ML estimates for real and hypothetical materials (not simulated directly):

formula & space group & system & functional & remark & result \\
\hline
NbNi3 on diamond(111) & - & - & ML-r2SCAN with HSE06 band edges & this method failed a lab check & n-type barrier height 4.3 eV \\
Fm$\bar{3}$m Pd(111) on I$\bar{4}$3m Li$_3$NbO$_4$(110) & - & - & ML-r2SCAN+rVV10 with HSE06 band edges & this method failed a lab check & n-type barrier height 2.2 eV \\
tetragonal Y$_5$ScAl$_4$ & P4/mmm & (101) surface & ML-r2SCAN & - & surface energy γ 1.3 J m-2 \\
orthorhombic Mg$_2$Rh & Cmcm & - & ML-r2SCAN & - & estimated E$_{gap}$ 0.0 eV \\
monoclinic MgBeZn$_2$S$_4$ & P2$_1$ & - & ML-HSEsol & - & ε$_s$ 8 \\
Hg2Sb2O7 & Fd-3m & (211) surface & ML-r2SCAN & - & IP 6.5 eV \\
NaAuS & Ccce & Ba on Au's site & ML-HSE06 & further charges may be stable & ε(+/0) − E$_v$ 2.1 eV \\
triclinic PdAs$_2$O$_7$ & P$\bar{1}$ & - & ML-HSE06 & - & estimated E$_{gap}$ 2.8 eV \\